Surrogate-model predictions

Calculations on the vacancy–Sn complex (V_Si–Sn_Si) in low quartz (silica) with surrogate hybrid DFT (HSE06) (remark: shallow levels aren't counted) yield a (2−/4−) CTL above the VBM of 5.72 eV.
With estimated hybrid DFT (HSE06), we obtain for the Re–Ga complex (Re_Zr–Ga_O) in tetragonal zirconium silicate (I4₁/amd) (remark: shallow levels aren't counted) a (−/2−) CTL above the VBM of 5.02 eV.
With surrogate hybrid DFT (HSE06), we obtain for the Ni–C complex (Niᵢ–C_N) in w-aluminum nitride (remark: shallow levels aren't counted) a (+/0) CTL below the CBM of 3.52 eV.
With ML-predicted hybrid DFT (HSE06), we obtain for Snᵢ migration in bixbyite indium oxide (neutral charge state) a migration barrier of 1.23 eV.
Calculations on the Sn–In complex (Sn_Ga–In_Ga) in wurtzite gallium nitride with surrogate hybrid DFT (HSE06) yield a complex binding energy (In_Ga⁰ + Sn_Ga⁺ ⇌ (In_Ga–Sn_Ga)⁺, positive = bound) of -0.02 eV.
Calculations on Hf on Ga's site next to Mo on Ga's site in β-Ga2O3 (C2/m) with estimated hybrid DFT (HSE06) yield a complex binding energy (Hf_Ga⁺ + Mo_Ga²⁺ ⇌ (Hf_Ga–Mo_Ga)³⁺, positive = bound) of -0.69 eV.
With ML-estimated hybrid DFT (HSE06), we obtain for migration of the Si_Zn–V_Zn pair in zinc-blende ZnS (neutral charge state) a migration barrier of 2.12 eV.
With surrogate hybrid DFT (HSE06), we obtain for Sbᵢ migration in rhombohedral yttrium oxyfluoride (1- charge state) a migration barrier of 1.15 eV.
With estimated hybrid DFT (HSE06), we obtain for La on Zr's site next to Mn on Zr's site in monoclinic ZrO2 (P21/c) (remark: shallow levels aren't counted) a (+/0) CTL below the CBM of 4.38 eV.
With ML-predicted hybrid DFT (HSE06), we obtain for In on Hf's site next to Zn on Zr's site in HfZrO4 (Pc) (an ordered alloy) a complex binding energy (In_Hf⁰ + Zn_Zr⁺ ⇌ (In_Hf–Zn_Zr)⁺, positive = bound) of 0.75 eV.
With estimated hybrid DFT (HSE06), we obtain for the Si–Cl complex (Si_As–Cl_As) in zinc-blende gallium arsenide (F4̄3m) a complex binding energy (Fermi energy at the valence band edge, positive = bound) of 0.58 eV.
With estimated hybrid DFT (HSE06), we obtain for Cl on O's site next to In on Zn's site in wurtzite ZnO (P63mc) a complex binding energy (neutral defects, positive = bound) of -0.79 eV.
With ML-predicted hybrid DFT (HSE06), we obtain for the Ni–C complex (Ni_Si–C_Si) in 4H-silicon carbide a complex binding energy (C_Si⁰ + Ni_Si²⁻ ⇌ (C_Si–Ni_Si)²⁻, positive = bound) of 0.09 eV.
Calculations on the Li–vacancy complex (Liᵢ–V_B) in h-boron nitride with estimated hybrid DFT (HSE06) (remark: shallow levels aren't counted) yield a (0/−) CTL above the VBM of 1.45 eV.
Calculations on the vacancy–Ba complex (V_Si–Ba_Si) in beta-silicon nitride (P6₃/m) with ML-predicted hybrid DFT (HSE06) yield a complex binding energy (Fermi energy at the valence band edge, positive = bound) of 4.14 eV.
With surrogate hybrid DFT (HSE06), we obtain for F on O's site next to interstitial Cu in HfO2 (Pca21) a complex binding energy (F_O⁻ + Cuᵢ⁻ ⇌ (F_O–Cuᵢ)²⁻, positive = bound) of 1.07 eV.
With ML-predicted hybrid DFT (HSE06), we obtain for the Sr–Na complex (Sr_Y–Na_Y) in cubic yttrium oxide a complex binding energy (Na_Y⁻ + Sr_Y⁻ ⇌ (Na_Y–Sr_Y)²⁻, positive = bound) of 0.05 eV.
With ML-predicted hybrid DFT (HSE06), we obtain for the W–In complex (W_Hf–In_Hf) in tetragonal hafnium silicate (I4₁/amd) (remark: shallow levels aren't counted) a (0/−) CTL below the CBM of 3.29 eV.
With surrogate hybrid DFT (HSE06), we obtain for an interstitial vanadium atom paired with an interstitial Li atom in diamond cubic silicon a complex binding energy (neutral defects, positive = bound) of 0.65 eV.
With surrogate hybrid DFT (HSE06), we obtain for migration of the Ge_Ga–V_Ga pair in zinc-blende gallium antimonide (1- charge state) a migration barrier of 1.76 eV.
Calculations on an interstitial vanadium atom paired with an interstitial K atom in zinc-blende ZnTe with ML-hybrid DFT (HSE06) yield a complex binding energy (Kᵢ⁺ + vanadiumᵢ²⁺ ⇌ (Kᵢ–vanadiumᵢ)³⁺, positive = bound) of -0.48 eV.
Calculations on W on Be's site next to a vacancy of Be in wurtzite BeO (P63mc) with surrogate hybrid DFT (HSE06) (remark: shallow levels aren't counted) yield a (0/−) CTL above the VBM of 6.03 eV.
Calculations on Be on La's site next to interstitial Mn in hexagonal La2O3 (P-3m1) with ML-predicted hybrid DFT (HSE06) (remark: shallow levels aren't counted) yield a (−/2−) CTL above the VBM of 4.43 eV.
With estimated hybrid DFT (HSE06), we obtain for the Na–Ga complex (Naᵢ–Ga_Ge) in diamond-cubic germanium (Fd3̄m) a complex binding energy (neutral defects, positive = bound) of 1.15 eV.
Calculations on the Zn–C complex (Zn_Al–C_O) in theta-alumina with ML-predicted hybrid DFT (HSE06) (remark: shallow levels aren't counted) yield a (3+/2+) CTL below the CBM of 4.2 eV.
Calculations on Arᵢ migration in zinc-blende cadmium telluride (neutral charge state) with ML-predicted DFT (r2SCAN) yield a migration barrier of 0.75 eV.
With surrogate hybrid DFT (HSE06), we obtain for the S–B complex (S_Ge–B_Si) in zinc-blende SiGe (chemically ordered alloy) a complex binding energy (B_Si⁻ + S_Ge⁺ ⇌ (B_Si–S_Ge)⁰, positive = bound) of 0.54 eV.
Calculations on Li on La's site next to Nb on La's site in rhombohedral LaAlO3 (R-3c) with estimated hybrid DFT (HSE06) (remark: shallow levels aren't counted) yield a (0/−) CTL above the VBM of 3.42 eV.
With ML-predicted hybrid DFT (HSE06), we obtain for Bᵢ migration in zinc-blende aluminum arsenide (neutral charge state) a migration barrier of 1.21 eV.
With estimated hybrid DFT (HSE06), we obtain for the Zr–N complex (Zr_Sn–N_O) in tetragonal rutile tin dioxide a complex binding energy (N_O⁻ + Zr_Sn⁰ ⇌ (N_O–Zr_Sn)⁻, positive = bound) of -0.12 eV.
With surrogate DFT (r2SCAN), we obtain for Mnᵢ migration in zinc-blende indium phosphide (1+ charge state) a migration barrier of 0.71 eV.
Calculations on Inᵢ migration in zinc-blende ZnSe (1+ charge state) with surrogate DFT (r2SCAN) yield a migration barrier of 0.94 eV.